# Learned estimates of DFT results for materials that may not exist

1. amorphous Ta2O5-SiO2-Nb2O5 (34.7 mol% SiO2 and 3.3 mol% Nb2O5, balance Ta2O5): ML-r2SCAN+rVV10 (remark: a learned potential made the glass) Young's modulus 83 GPa
2. niobium zinc nitride Nb3ZnN in Cmcm: ML-HSE06 hybrid DFT predicted band gap 0.00 eV
3. Hf12Mg15Fe8Pd5 in Immm: ML-r2SCAN meta-GGA shear modulus 42.7 GPa
4. nickel vanadium sulfide NiV2S6 in C2/c, (11-1) slab, from the bulk band edges: ML-r2SCAN+U ionization energy 6.24 eV
5. Zr8Mn10V5Cr12Mo15 in C2: ML-DFT (PBEsol) predicted band gap 0.00 eV
6. ZnSiO3 (zinc metasilicate) in R-3, H_i: an ML model of the study of a defect (r2SCAN, against HSE06's band edges) (remark: further charges may be stable) defect's formation energy in mid-gap, under the growth that favours it 1.26 eV
7. yttrium copper telluride YCuTe2 in P-3m1: ML-r2SCAN+rVV10 (remark: without LO-TO splitting) highest zone-center phonon 183 cm⁻¹
8. lead copper fluoride PbCuF5 in C2/c: ML-r2SCAN meta-GGA electron effective mass 1.62 electron masses
9. In0.625Al0.0625Ga0.3125As–In0.25Ga0.75As heterointerface, coherently strained to (001)-oriented InP: ML-HSE06+SOC (remark: this method failed a lab check) electron barrier from the first layer into the second 0.07 eV
10. barium niobium oxide BaNb4O11 in P6322, Nb and Ba on each other's sites, charge: 0: ML-r2SCAN meta-GGA energy to exchange two nearby atoms 4.17 eV
11. GeBa2 in Pbcn: ML-r2SCAN meta-GGA predicted band gap 0.22 eV
12. manganese hafnium bromide MnHfBr6 in P-31c: ML-r2SCAN+U+rVV10 hole mass 7.2 m_e
13. Au4Y7Th5Ge10Se14 in P1: ML-r2SCAN meta-GGA bulk modulus 77 GPa
14. (10-12) Hf2NH2 surface in P-3m1: an ML model of the study of adsorption in HSE06 (starting from r2SCAN's structures) adsorption energy of H by HSE06 -0.78 eV
15. Si–a-Nb0.8Pr0.2O2.3 interface: ML-r2SCAN with hybrid band edges (remark: a learned potential made the glass; this method failed a lab check; 4f levels left out) electron barrier 0.43 eV
16. BeSnAsP in Cc, (010) surface, from the bulk band edges: ML-r2SCAN meta-GGA ionization energy 5.15 eV
17. BiGa2O3F3 in P-1: ML-r2SCAN meta-GGA bulk modulus 95 GPa
18. amorphous La0.3Y0.28Zr0.23Sr0.19O0.7N0.55: ML-r2SCAN+rVV10 (remark: a learned potential made the glass) formation energy -2.62 eV/atom
19. InAs0.875P0.125–In0.1875Ga0.8125Sb heterointerface, coherently strained to (110)-oriented GaP: ML-HSE06+SOC (remark: this method failed a lab check) hole barrier from the first layer into the second -0.87 eV
20. CdZnSi2P4 in I-4: ML-r2SCAN+rVV10 electron effective mass 0.40 electron masses
21. ThV3Cr2MoAsO18 in P-4: ML-r2SCAN+U electronic permittivity 4.09
22. orthorhombic YCuS2 (100) grown on cubic Sc2O3 (100): ML-r2SCAN+rVV10 with HSE06 band edges valence offset (film less substrate) 2.50 eV
23. amorphous Si53B42Ge5 oxide: ML-r2SCAN meta-GGA (remark: a learned potential made the glass) static dielectric constant 3.69
24. Ca3BO4F in I4/mcm: ML-r2SCAN meta-GGA electronic permittivity 3.00
25. Cr (110) on a LaGaO3 (010) substrate: ML-r2SCAN+rVV10 with HSE06 band edges electron barrier 2.02 eV
26. BaY2O4 (barium yttrium oxide) in Pnma, vacancy-mediated barium self-diffusion, ion charge: 2, path: the easiest: ML-HSE06 on a learned potential's paths migration barrier 0.66 eV
27. GaN–a-Zr2Ga2O7 interface: ML-r2SCAN with hybrid band edges (remark: a learned potential made the glass; this method failed a lab check) electron barrier 1.31 eV
28. NaSbO3–La0.5Bi0.5InO3 heterointerface, coherently strained to (001)-oriented SrSnO3: an ML model of a dielectric-dependent hybrid+SOC (remark: this method failed a lab check) hole barrier from the first layer into the second -1.20 eV
29. amorphous Sb63Se37: ML-r2SCAN+rVV10 (remark: a learned potential made the glass) density 5.71 g/cm³
30. cesium copper chloride CsCuCl2 in R-3m: ML-r2SCAN+rVV10 predicted band gap 3.43 eV
31. titanium aluminum nitride Ti2AlN in P63/mmc: ML-DFT (PBEsol) phonon-limited resistivity at 300 K 17.3 μΩ cm
32. indium aluminum antimonide InAlSb2 in R3m, v_In: ML-HSE06 hybrid DFT (remark: further charges may be stable) transition level above valence band (0/-1) 0.16 eV